Machine-learning estimates, not calculations

1. Hf0.5Zr0.5O2 in hafnia's polar orthorhombic form, with Hf and Zr in alternate (001) planes, nearest-neighbour pair of one P atom in place of a host O atom and W at a site normally held by Hf: ML-predicted HSE06 charge-conserving binding energy for P_O(-1) + W_Hf(+2) → P_O–W_Hf(+1) 1.73 eV
2. monoclinic HfO2, Cu on Hf's site next to I on O's site: ML-HSE06 binding energy for Cu_Hf(-3) + I_O(+1) → Cu_Hf–I_O(-2) 2.61 eV
3. cubic GaAs, In on the Ga sublattice as a nearest neighbour of one O atom in an interstitial position: ML-predicted HSE06 association energy for In_Ga(0) + O_i(0) → In_Ga–O_i(0) -0.05 eV
4. β-Ga2O3, complex of Lu substituting for Ga and Si at a Ga site: ML-estimated HSE06 charge-neutral pair binding energy 0.08 eV